Task: estimate the ML-r2SCAN meta-GGA result for CTeY2 (11-23) (space group R-3m).
Answer: work function φ 3.88 eV